CsZn4BO11As2 (P21/m, monoclinic) | ML-r2SCAN + spin-orbit coupling | k-linear conduction-band spin-splitting coefficient: 0.000 eV Å
K3BiPu2S6 (C2/m) | ML-r2SCAN + spin-orbit coupling | k-linear conduction-band spin-splitting coefficient: 0.000 eV Å